Surrogate-model predictions

Task: estimate the ML-r²SCAN+rVV10 result for P213 CoSi(100) on Cmcm ZrSi(010).
Answer: work of separation 2.91 J/m²

Task: estimate the ML-r²SCAN+rVV10 result for Ta$_2$O$_5$(110) (B-type pentoxide structure) covered by K(110) (remark: this method failed a lab check: a work of adhesion's change between two substrates).
Answer: work of separation 1.23 J/m²